Surrogate-model predictions for known or invented materials (not calculations)

CuPd(110) on BeO(10−10) (wurtzite structure) by ML-r2SCAN+rVV10 (remark: this method failed a lab check) → contact angle 123 degrees
Sn(100)/Zr-ended orthorhombic perovskite-type CaZrO3(010) interface by ML-r2SCAN+rVV10 (remark: this method failed a lab check) → contact angle 80 degrees
CuAu(101)/C-ended tungsten carbide-type MoC(0001) interface by ML-r2SCAN+rVV10 (remark: this method failed a lab check) → contact angle 2 degrees
Ag(111)/fluorite-type PbF2(110) interface by ML-r2SCAN+rVV10 (remark: this method failed a lab check) → contact angle 129 degrees
Ni(111)/rock salt-type NbC(110) interface by ML-r2SCAN+rVV10 (remark: this method failed a lab check) → contact angle 37 degrees
CoAl(110)/bismite-type Bi2O3(−101) interface by ML-r2SCAN+rVV10 (remark: this method failed a lab check) → contact angle 126 degrees
Bi(0001)/fluorite-type CoSi2(111) interface by ML-r2SCAN+rVV10 (remark: this method failed a lab check) → contact angle 0 degrees
Ag(001)/scheelite-type BaWO4(001) interface by ML-r2SCAN+rVV10 (remark: this method failed a lab check) → contact angle 128 degrees
Pd(001)/Ta-ended TaN(10−12) (tungsten carbide type) interface by ML-r2SCAN+rVV10 (remark: this method failed a lab check) → contact angle 0 degrees
Cu(001)/fluorite-type CaF2(111) interface by ML-r2SCAN+rVV10 (remark: this method failed a lab check) → contact angle 141 degrees
CuZn(110)/rock salt-type NaF(001) interface by ML-r2SCAN+rVV10 (remark: this method failed a lab check) → contact angle 143 degrees
Ir(001)/fluorite-type NiSi2(110) interface by ML-r2SCAN+rVV10 (remark: this method failed a lab check) → contact angle 65 degrees